ML estimates for materials that may not exist (not first-principles results):

ZnO (10−10) (wurtzite structure)–Tl (0001) interface; ML-r2SCAN+rVV10 with HSE06 band edges; electron barrier: -0.03 eV
LiGeScO3 (space group P63); ML-hybrid DFT (HSE06); static permittivity: 10.5
amorphous Sn54Zn29Mg17 oxide; ML-r2SCAN+rVV10 (remark: a learned potential made the glass); Young's modulus: 122 GPa
trigonal Nd2Cd7(0001) surface (space group P-3m1, No. 164); ML-RPBE; adsorption energy of H by RPBE: 0.20 eV
94.2SiO2·5.8Y2O3 glass; ML-hybrid DFT (HSE06) (remark: a learned potential made the glass); predicted gap with tail states: 6.13 eV
orthorhombic C6H8NNaO5 (space group Ima2, No. 46); ML-DFT (r2SCAN); electronic permittivity by r2SCAN: 2.61
tetragonal Zr4NiSi (space group I422, No. 97); ML-DFT (r2SCAN); bulk modulus: 127 GPa
crystalline MoIrN2/Al2O3 interface; ML-DFT (r2SCAN) (remark: a learned potential made the glass; this method failed a lab check); effective work function: 4.50 eV
Si49B10N18H23 glass (mass density 2.081 g cm⁻³); ML-r2SCAN+rVV10 (remark: a learned potential made the glass); Young's modulus: 91 GPa
cubic PdPtIrSn (space group F-43m, No. 216); ML-DFT (r2SCAN); shear modulus: 45.4 GPa
orthorhombic BiSbSe3(0 0 1) surface (space group Pnma, No. 62), from the bulk band edges; ML-r2SCAN+rVV10; ionization potential: 5.58 eV
VMnS4 (space group Pmmn); ML-r2SCAN+rVV10; predicted band gap: 0.00 eV